Surrogate-model predictions

polar orthorhombic HfO2, complex of Se in place of one O atom and interstitial O by ML-HSE06 (remark: shallow levels aren't counted) => energy of the +4/+2 transition above the valence band top 1.3 eV
SiC, substitutional As on the C sublattice diffusing with a C vacancy with charge 0, 3C by ML-predicted r2SCAN => migration barrier 4.39 eV